Ag3In3Mg12Sr2Te8Se12(001) surface (space group P-1) / ML-r2SCAN / E_vac − E_VBM 5.5 eV